# Learned estimates of DFT results for known or invented materials (not first-principles results)

ML-DFT-r2SCAN run on cubic Mn in Im3̄m, isolated Zr solute atom finished: E_sol relative to the pure solute element = 0.33 eV
ML-DFT-r2SCAN run on Cu, isolated Al solute atom finished: E_sol relative to the pure solute element = -0.76 eV
ML-r2SCAN+rVV10 run on hexagonal C in P6₃/mmc, isolated Y solute atom finished: E_sol relative to the pure solute element = 6.16 eV
ML-DFT-r2SCAN run on body-centered tetragonal In, isolated Ag solute atom finished: E_sol relative to the pure solute element = 0.30 eV